Machine-learning estimates, not calculations

Compound & Theory & Remark & Work of separation [J/m²] \\
\hline
hexagonal Nb3S4(11-20) on top of cubic V3Ge(100) & ML-predicted r2SCAN+rVV10 & - & 2.3 \\
Pnma NiGe(001) on Cmce P(010) & ML-predicted r2SCAN+rVV10 & this method failed a lab check: work of separation & 0.78 \\
I41/amd Sn(110) on Pmmn TaNi3(010) & ML-predicted r2SCAN+rVV10 & - & 3.57 \\
cubic CoAl(100) on top of trigonal Ti2O(01-11) & ML-predicted r2SCAN+rVV10 & - & 4.93 \\